Machine-learned estimates follow: all values approximate what the named method would give, and none is a calculation or measurement. Some random noise has been added.

For the interfacial work of separation (both surfaces relaxed, impurity retained by the one that binds it more strongly) of the Ag(111)/ZrO2-ended BaZrO3(001) junction incorporating nitrogen impurities at 3.4e14 cm⁻² (remark: not checked against measurements), estimated DFT (r2SCAN) yields 0.1 J m-2.
In estimated DFT (r2SCAN), the relaxed separation energy per unit area associated with Hf-ended SrHfO3(010) coated with TiAl(101), with hydrogen at an areal density of 11.0 nm^-2 at the boundary (remark: not checked against measurements) is 0.7 J m-2.
The value we adopt for the estimated DFT (r2SCAN) work of separation (relaxed, with the impurity staying on whichever surface gives the lower energy) of TiN(001) bonded to CoSi(110) with 1.4e15 atoms/cm² of nitrogen in between (remark: not checked against measurements) is about 0.2 J m-2.
Estimated DFT (r2SCAN) relaxed film-substrate work of separation for an overlayer of Ni(001) on N-ended ε-TaN-type TaN(11-21) with 6.7 atoms of nitrogen per square nanometre at the buried interface (remark: not checked against measurements): about 1.3 J m-2.
The interfacial work of separation obtained with estimated DFT (r2SCAN) for V(110) in contact with PbF2(111) across an interface containing 10.0 atoms of nitrogen per square nanometre (remark: not checked against measurements) is 0.35 J m-2.
The estimated DFT (r2SCAN) result for the work of separation (relaxed separated slabs minus the joined interface, per unit area, with the impurity on its preferred side) of Ta(110)/C-ended Ti3AlC(111) with a sheet density of 3.9e14 hydrogen atoms per cm² between film and substrate (remark: not checked against measurements) is 4.6 J m-2.
Using estimated DFT (r2SCAN), we find that the work of adhesion (energy per area to part the interface into relaxed surfaces, leaving the impurity where the energy is lower) for W(110) deposited over nitrogen at an areal density of 12.1 nm^-2 on Ni2Si(210) (remark: not checked against measurements) is about 1.8 J m-2.
The value we adopt for the estimated DFT (r2SCAN) work of separation (relaxed, with the impurity staying on whichever surface gives the lower energy) of Pt(001) on PtCoO2(11-20) with 5.8 titanium atoms per square nanometre trapped beneath the film (remark: not checked against measurements) is 2.98 J m-2.
